Rough figures, taken from calculations and perturbed at random

bixbyite Sc2O3, Be hopping between interstitial positions, doubly positive; approximate r2SCAN meta-GGA; E_mig for 3D diffusion 1.64 eV
YOF in R-3m, H migration by the interstitial mechanism, rhombohedral, charge -1; approximate HSE06 hybrid DFT; E_mig for 3D diffusion 1 eV
tetragonal SrTiO3, In hopping between interstitial positions, triply positive; approximate r2SCAN meta-GGA; E_mig for 3D diffusion 1.3 eV
rhombohedral LaAlO3, Sn hopping between interstitial positions, net charge +4; approximate HSE06 hybrid DFT (remark: In r2SCAN a form with the displaced host atom further from the guest, or the host further rearranged, lies up to 0.5 eV below the lowest compact form); E_mig for 3D diffusion 3.03 eV
monoclinic HfO2, S–vacancy pair moving on the O sublattice, net charge 0; approximate HSE06 hybrid DFT; energy barrier for migration within the (1 0 0) plane 3.33 eV
anatase TiO2, Ta hopping between interstitial positions, net charge +5; approximate HSE06 hybrid DFT (remark: In r2SCAN a form with the displaced host atom further from the guest, or the host further rearranged, lies up to 0.3 eV below the lowest compact form); E_mig for 3D diffusion 2 eV
W in Im-3m, Cu migration by the vacancy mechanism, bcc, on W's site, paired with a vacancy of W; approximate r2SCAN meta-GGA; E_mig for 3D diffusion 2.24 eV
monoclinic ZrO2, Si–vacancy pair moving on the Zr sublattice, net charge -4; approximate r2SCAN meta-GGA; energy barrier for migration within the (0 1 -1) plane 4.52 eV
ZnS in F-43m, Co migration by the interstitial mechanism, zinc-blende, charge +2, unpaired electrons: 3; approximate HSE06 hybrid DFT; E_mig for 3D diffusion 1.2 eV
α-quartz SiO2, Ca hopping between interstitial positions, doubly positive; approximate HSE06 hybrid DFT; energy barrier for migration along [0 0 1] 0.43 eV
ZnTe, Cu–vacancy pair moving on the Zn sublattice, doubly negative, unpaired electrons: 1; approximate HSE06 hybrid DFT (remark: At the lowest form or the saddle a carrier is only weakly bound, and spreads over much of the supercell); E_mig for 3D diffusion 1.53 eV
AlN in P63mc, He migration by the interstitial mechanism, wurtzite, charge 0; approximate HSE06 hybrid DFT; energy barrier for migration along [0 0 1] 2.43 eV
CdTe, H hopping between interstitial positions, singly positive; approximate r2SCAN meta-GGA; E_mig for 3D diffusion 0.4 eV
bulk 2H-MoS2, Na hopping between interstitial positions, singly positive; approximate r2SCAN meta-GGA (remark: r2SCAN's barrier changed by -0.16 eV from the smaller supercell to the larger, so it may not be converged in the cell's size); energy barrier for migration within the (0 0 1) plane 1.68 eV
rutile GeO2, Sn hopping between interstitial positions, doubly positive; approximate r2SCAN meta-GGA (remark: r2SCAN's barrier changed by -0.31 eV from the smaller supercell to the larger, so it may not be converged in the cell's size; In r2SCAN, at the highest saddle, a mostly filled level lies 0.25 eV above the host's conduction edge, so with that method's gap the defect may not hold this charge there); energy barrier for migration within the (0 0 1) plane 3.05 eV
zircon-type ZrSiO4, F hopping between interstitial positions, singly positive; approximate HSE06 hybrid DFT (remark: At the highest saddle the closed shell isn't the lowest electronic state); energy barrier for migration along [0 1 0] 2.22 eV